# A fitted model's guesses for real and hypothetical materials (not calculations)

Calculations on sodium tetraborate (space group P-1) with ML-r2SCAN yield an electron effective mass of 0.62 m0. Calculations on Cs4CdAs14 (space group P21/c) with ML-r2SCAN+rVV10 yield an electron effective mass of 1.12 m0. Calculations on Li8U7PaI48 (space group P21/c) with ML-r2SCAN+rVV10 yield an electron effective mass of 17.3 m0. Calculations on SrMgCl4 (space group I41/a) with ML-r2SCAN+rVV10 yield an electron effective mass of 0.42 m0. Calculations on Rb2TiCl2F4 (space group C2/m) with ML-r2SCAN yield an electron effective mass of 19.4 m0. Calculations on PrOF (space group Pnma) with ML-r2SCAN yield an electron effective mass of 1.56 m0. Calculations on RbTlAs2Cl8 (space group C2/m) with ML-r2SCAN+U+rVV10 yield an electron effective mass of 1.18 m0. Calculations on K5Rb5Tl2F12 (space group I-43m) with ML-r2SCAN yield an electron effective mass of 1.54 m0. With ML-r2SCAN, we obtain for thallium(I) phosphate (space group Pnma) an electron effective mass of 0.61 m0. With ML-r2SCAN, we obtain for BaZn(WO3)Cl2 (space group Pnma) an electron effective mass of 4.0 m0. With ML-r2SCAN, we obtain for Pd2HfF8 (space group C2/m) an electron effective mass of 6.4 m0. With ML-r2SCAN+rVV10, we obtain for Cs2TlBrCl7 (space group P-62c) an electron effective mass of 1.60 m0.